crystal  functional  remark  result
P-3m1 MgI2(01-11) on I4/mmm Ba2SnO4(001), fit 2  ML-r2SCAN+rVV10 with HSE06 band edges  -  barrier height for holes going from MgI2 to Ba2SnO4 -0.29 eV
cubic KMgH3(110)/orthorhombic Rb2PtS2(001)  ML-r2SCAN+rVV10 with HSE06 band edges  -  barrier height for holes going from KMgH3 to Rb2PtS2 -2.76 eV
Fd-3m MgAl2O4(110) on Ia-3 La2O3(110)  ML-r2SCAN+rVV10 with HSE06 band edges  -  barrier height for holes going from MgAl2O4 to La2O3 -1.23 eV
cubic ZnSe(110)/cubic C(110)  ML-r2SCAN+rVV10 with HSE06 band edges  -  barrier height for holes going from ZnSe to C -0.32 eV
P63/mmc BaNiO3(10-10) on C2/c Nb2O5(100)  ML-r2SCAN+rVV10 with HSE06 band edges  -  barrier height for holes going from BaNiO3 to Nb2O5 0.56 eV
Pbcn CaNb2O6(010) on F-43m ZnS(110)  ML-r2SCAN+rVV10 with HSE06 band edges  -  barrier height for holes going from CaNb2O6 to ZnS -2.44 eV
cubic Na2Te(111)/cubic BaZrO3(110)  ML-r2SCAN+rVV10 with HSE06 band edges  -  barrier height for holes going from Na2Te to BaZrO3 2.14 eV
trigonal La2O3(0001)/orthorhombic Ca2Ga2O5(010)  ML-r2SCAN+rVV10 with HSE06 band edges  -  barrier height for holes going from La2O3 to Ca2Ga2O5 -0.05 eV
Pnma GdGaO3(100) on Fm-3m CaF2(110), fit 4  ML-r2SCAN+rVV10 with HSE06 band edges  4f levels left out  barrier height for holes going from GdGaO3 to CaF2 2.33 eV
hexagonal GaN(11-20)/rhombohedral CdCN2(01-12), lattice match 2  ML-r2SCAN+rVV10 with HSE06 band edges  -  barrier height for holes going from GaN to CdCN2 -0.08 eV
tetragonal Rb2HgO2(001)/orthorhombic FeAs2(101)  ML-r2SCAN+rVV10 with HSE06 band edges  -  barrier height for holes going from Rb2HgO2 to FeAs2 -0.14 eV
R-3 MgTiO3(01-12) on Fd-3m Ge(110)  ML-r2SCAN+rVV10 with HSE06 band edges  -  barrier height for holes going from MgTiO3 to Ge -4.09 eV
tetragonal SrHCl(001)/tetragonal BiOF(001)  ML-r2SCAN+rVV10 with HSE06 band edges  -  barrier height for holes going from SrHCl to BiOF 1.28 eV
rhombohedral ZnPtF6(01-12)/hexagonal MoS2(0001)  ML-r2SCAN+rVV10 with HSE06 band edges  -  barrier height for holes going from ZnPtF6 to MoS2 -3.70 eV
I-42m Cu2ZnSiTe4(001) on Fm-3m Mg2Ge(111)  ML-r2SCAN+rVV10 with HSE06 band edges  -  barrier height for holes going from Cu2ZnSiTe4 to Mg2Ge -0.64 eV
cubic PbF2(111)/cubic GaP(110)  ML-r2SCAN+rVV10 with HSE06 band edges  -  barrier height for holes going from PbF2 to GaP -2.89 eV
cubic NbFeSb(110)/monoclinic LaNbO4(110)  ML-r2SCAN+rVV10 with HSE06 band edges  -  barrier height for holes going from NbFeSb to LaNbO4 3.32 eV
cubic CaS(100)/rhombohedral TeO3(12-32)  ML-r2SCAN+rVV10 with HSE06 band edges  -  barrier height for holes going from CaS to TeO3 2.22 eV
Pnnm InS(010) on I-43d Bi4Ge3O12(100)  ML-r2SCAN+rVV10 with HSE06 band edges  -  barrier height for holes going from InS to Bi4Ge3O12 1.60 eV
F-43m ZnTe(110) on Pmc21 AlGaN2(100) [wurtzite (11-20)]  ML-r2SCAN+rVV10 with HSE06 band edges  -  barrier height for holes going from ZnTe to AlGaN2 1.56 eV
rhombohedral KNdTe2(0001)/orthorhombic CaH2(001)  ML-r2SCAN+rVV10 with HSE06 band edges  4f levels left out  barrier height for holes going from KNdTe2 to CaH2 1.59 eV
tetragonal WO3(001)/cubic MgSc2S4(100), lattice match 2  ML-r2SCAN+rVV10 with HSE06 band edges  -  barrier height for holes going from WO3 to MgSc2S4 -1.65 eV
R-3m B6O(10-11) on P-4m2 InGaP2(100) [zincblende (110)]  ML-r2SCAN+rVV10 with HSE06 band edges  -  barrier height for holes going from B6O to InGaP2 -0.51 eV
cubic LiZnN(110)/rhombohedral SrCN2(01-12)  ML-r2SCAN+rVV10 with HSE06 band edges  -  barrier height for holes going from LiZnN to SrCN2 1.63 eV
cubic Si(110)/rhombohedral InBO3(10-14)  ML-r2SCAN+rVV10 with HSE06 band edges  -  barrier height for holes going from Si to InBO3 3.52 eV
P63/mmc MoS2(0001) on I-42d CuGaS2(101)  ML-r2SCAN+rVV10 with HSE06 band edges  -  barrier height for holes going from MoS2 to CuGaS2 -0.07 eV
cubic Gd2Ti2O7(100)/tetragonal Cu2ZnSnS4(001), lattice match 2  ML-r2SCAN+rVV10 with HSE06 band edges  4f levels left out  barrier height for holes going from Gd2Ti2O7 to Cu2ZnSnS4 -2.65 eV
monoclinic Ta2O5(100)/rhombohedral BiAlO3(11-20)  ML-r2SCAN+rVV10 with HSE06 band edges  -  barrier height for holes going from Ta2O5 to BiAlO3 -0.37 eV
Fm-3m K2Te(111) on C2/m Y2Si2O7(110)  ML-r2SCAN+rVV10 with HSE06 band edges  -  barrier height for holes going from K2Te to Y2Si2O7 2.79 eV
cubic Na2O(111)/orthorhombic K2SO4(001)  ML-r2SCAN+rVV10 with HSE06 band edges  -  barrier height for holes going from Na2O to K2SO4 2.65 eV
F-43m GaAs(110) on R-3m KYS2(0001)  ML-r2SCAN+rVV10 with HSE06 band edges  -  barrier height for holes going from GaAs to KYS2 -0.92 eV
cubic AlSb(100)/hexagonal ZnO(11-20)  ML-r2SCAN+rVV10 with HSE06 band edges  -  barrier height for holes going from AlSb to ZnO 2.31 eV